Surrogate-model predictions

Calculations on Ba in place of one Hf atom paired with La on the Hf site in monoclinic HfO2 (space group P21/c) with estimated HSE06 yield a pair binding energy for a Fermi level at mid-gap of -0.08 eV.
Calculations on an extra, interstitial Cl atom beside an Au_Si substitution in silicon with estimated HSE06 yield a pair binding energy (Au_Si(-1) + Cl_i(0) → Au_Si–Cl_i(-1)) of 1.43 eV.
Calculations on the first-neighbour pair formed by one H atom in an interstitial position and substitutional Ge on the C site in 4H-SiC (space group P63mc) with surrogate HSE06 yield an energy gain upon Ge_C(0) + H_i(+1) → Ge_C–H_i(+1) of 0.37 eV.